Estimates for ideal, clean interfaces

At the surrogate r²SCAN+rVV10 level, a tetragonal NbGa₃(101)/cubic Nb₃Au(100) junction shows a work of separation W_sep of 3.76 J m⁻².
According to surrogate r²SCAN+rVV10, the AgMg(110)–scheelite-type BaWO₄(001) interface (remark: this method failed a lab check: a work of adhesion's change between two substrates) has a work of separation W_sep of 0.68 J m⁻².
At the surrogate r²SCAN+rVV10 level, a cubic VTc(111)/cubic InP(110) junction (remark: this method failed a lab check: work of separation) shows a work of separation W_sep of 2.88 J m⁻².
According to surrogate r²SCAN+rVV10, Cmc21 WP2(010) on Fddd TiGe2(111) has a work of separation W_sep of 1.92 J m⁻².
At the surrogate r²SCAN+rVV10 level, a rhombohedral Zr₃O(0001)/cubic Pd(111) junction shows a work of separation W_sep of 5.27 J m⁻².
At the surrogate r²SCAN+rVV10 level, R-3m Y2C(10-14) on P63mc AlN(11-20) (remark: this method failed a lab check: work of separation) shows a work of separation W_sep of 3.07 J m⁻².
At the surrogate r²SCAN+rVV10 level, P63/mmc MoS2(0001) on P-3m1 Hf2N2S(0001) shows a work of separation W_sep of 0.37 J m⁻².
At the surrogate r²SCAN+rVV10 level, the W(110)–C40-type NbSi₂(11−21) interface (remark: this method has passed no lab check, and failed one on pairs that react) shows a work of separation W_sep of 4.62 J m⁻².
At the surrogate r²SCAN+rVV10 level, P6422 TaSi2(0001) on P42/mnm ZnF2(101) (remark: this method failed a lab check: work of separation) shows a work of separation W_sep of 1.21 J m⁻².
According to surrogate r²SCAN+rVV10, a cubic TbHg(111)/hexagonal BaAl₂O₄(0001) junction (remark: this method failed a lab check: work of separation) has a work of separation W_sep of 2.58 J m⁻².
At the surrogate r²SCAN+rVV10 level, a cubic V(100)/trigonal La₂O₃(0001) junction (remark: this method failed a lab check: work of separation) shows a work of separation W_sep of 1.8 J m⁻².
At the surrogate r²SCAN+rVV10 level, a cubic YZn(110)/cubic MgSc₂S₄(110) junction (remark: this method failed a lab check: work of separation) shows a work of separation W_sep of 1.42 J m⁻².
At the surrogate r²SCAN+rVV10 level, an orthorhombic TiGe₂(010)/rhombohedral BaNiF₆(11-20) junction (remark: this method failed a lab check: work of separation) shows a work of separation W_sep of 2.37 J m⁻².
According to surrogate r²SCAN+rVV10, a cubic Si(100)/tetragonal CdZnTe₂(001) [zincblende (100)] junction has a work of separation W_sep of 1.1 J m⁻².
According to surrogate r²SCAN+rVV10, Pm-3m Ni3Si(110) on Fm-3m NaCl(110) (remark: this method failed a lab check: work of separation) has a work of separation W_sep of 0.85 J m⁻².
According to surrogate r²SCAN+rVV10, a monoclinic Nb₂Se₃(10-1)/cubic AcH₂(111) junction has a work of separation W_sep of 1.32 J m⁻².
According to surrogate r²SCAN+rVV10, a cubic GaAs(100)/cubic MgSe(100) junction has a work of separation W_sep of 0.84 J m⁻².
At the surrogate r²SCAN+rVV10 level, a cubic ZrRh₃(100)/tetragonal TiSb₂(101) junction shows a work of separation W_sep of 3.89 J m⁻².
At the surrogate r²SCAN+rVV10 level, the Cr(110)–wurtzite-type BeO(11−20) interface (remark: this method failed a lab check: a work of adhesion's change between two substrates) shows a work of separation W_sep of 1.2 J m⁻².
At the surrogate r²SCAN+rVV10 level, the Os(0001)–anti-rutile-type Ti₂N(110) interface (remark: this method has passed no lab check, and failed one on pairs that react) shows a work of separation W_sep of 4.16 J m⁻².
According to surrogate r²SCAN+rVV10, the Ir(111)–Si-ended caesium chloride-type RuSi(111) interface (remark: this method has passed no lab check, and failed one on pairs that react) has a work of separation W_sep of 4.34 J m⁻².
According to surrogate r²SCAN+rVV10, a hexagonal MoSe₂(0001)/orthorhombic Ge₂ON₂(110) junction has a work of separation W_sep of 0.39 J m⁻².
At the surrogate r²SCAN+rVV10 level, a cubic TiTc(111)/cubic GaP(110) junction (remark: this method failed a lab check: work of separation) shows a work of separation W_sep of 3.42 J m⁻².
At the surrogate r²SCAN+rVV10 level, the Pb(111)–C40-type TaSi₂(10−11) interface (remark: this method has passed no lab check, and failed one on pairs that react) shows a work of separation W_sep of 1.48 J m⁻².
According to surrogate r²SCAN+rVV10, a cubic Ti₃InN(111)/rhombohedral Sb₂Te₃(0001) junction (remark: this method failed a lab check: work of separation) has a work of separation W_sep of 1.78 J m⁻².
At the surrogate r²SCAN+rVV10 level, a trigonal PtSe₂(0001)/tetragonal MnO₂(100) junction (remark: this method failed a lab check: work of separation) shows a work of separation W_sep of 0.43 J m⁻².
According to surrogate r²SCAN+rVV10, a cubic BP(110)/rhombohedral TlBiTe₂(0001) junction has a work of separation W_sep of 0.57 J m⁻².
According to surrogate r²SCAN+rVV10, a cubic Pd(111)/cubic KH(100) junction (remark: this method failed a lab check: work of separation) has a work of separation W_sep of 1.55 J m⁻².
According to surrogate r²SCAN+rVV10, a cubic LaZn(111)/orthorhombic OsSb₂(110) junction (remark: this method failed a lab check: work of separation) has a work of separation W_sep of 2.49 J m⁻².
At the surrogate r²SCAN+rVV10 level, a cubic SrMg(100)/orthorhombic SiS₂(010) junction (remark: this method failed a lab check: work of separation) shows a work of separation W_sep of 0.49 J m⁻².
At the surrogate r²SCAN+rVV10 level, a cubic BeS(110)/tetragonal MgF₂(100) junction shows a work of separation W_sep of 0.44 J m⁻².
At the surrogate r²SCAN+rVV10 level, an orthorhombic Pd₂B(010)/cubic InTe(110) junction shows a work of separation W_sep of 1.52 J m⁻².